Surrogate-model predictions

We ran ML-predicted r2SCAN+rVV10 on hexagonal NbSe₂(0001) covered by bcc W(111) and found that its work of separation is 2.16 J/m^2.
When rhombohedral Sr₂NBr(0001) covered by tetragonal YSi₂(001) is calculated with ML-predicted r2SCAN+rVV10 (remark: this method failed a lab check: work of separation), the work of separation is 0.31 J/m^2.